Estimates, from a fitted model

For each compound: ML-estimated room-temperature thermal conductivity [W/mK]; ML-estimated shear modulus [GPa]; ML-estimated characteristic Debye temperature [K]; ML-estimated Young's modulus [GPa]; ML-estimated melting point [kelvins]
BiPS3 0.97 15.2 197 37 840
Al1 Na1 S2 (No. 33) 3.36 14.6 316 38 1300
Fe5 S12 Y3 2.91 28.8 318 75 1400
Ga5 K1 Se8 1.11 17.6 213 46 1200
NbRhGe 6.4 96 403 250 1900
Hf3 Pt3 Sb4 2.43 57 248 150 1900
Cu1 Rb1 Te2 6.8 11.6 156 30 860
Bi2 Cl3 I6 Rb3 0.236 6.9 122 18 800
Mg1 Mo2 N6 Ru2 13.4 88 473 230 1700
Nb2 Pd1 S9 Sm2 1.25 32.2 291 80 1500
As1 S4 Tm1 (No. 141) 2.60 21.5 260 55 1200
Cl6 K3 La1 1.04 8.0 195 21 940
Nb1 S1 Ti1 9.3 82 423 210 2100
K4 O18 P4 Zr11 3.05 62 444 160 2100
Ag2 Cd1 Se4 Sn1 0.80 13.1 167 36 1100
Ca2.88Fe0.0873Cd0.0027Mn0.03Al2Si3O12 (No. 230) 6.8 108 812 260 1900